Estimates for ideal, clean interfaces

When tetragonal MoSi2 (001) on L21 Co2FeAl (100) is calculated with ML-predicted r2SCAN+rVV10, the work of separation is 4.61 J m⁻². We ran ML-predicted r2SCAN+rVV10 on Pm-3m YAg(111) on I-42d AgGaS2(101) (remark: this method failed a lab check: work of separation) and found that its work of separation is 2.61 J m⁻². We ran ML-predicted r2SCAN+rVV10 on TaN (10-10) [P-62m] on SiO2 (101) [I-42d] (remark: this method failed a lab check: work of separation) and found that its work of separation is 2.89 J m⁻². We ran ML-predicted r2SCAN+rVV10 on Fd-3m LiZn(111) on Pnma IrSi(010) and found that its work of separation is 2.5 J m⁻².